Estimated by a model fitted to DFT

The Be interstitial next to one Y atom in place of a host La atom in rhombohedral LaAlO3 (R-3c) was studied in ML-HSE06, where its binding energy at E_F = mid-gap equals 0.24 eV.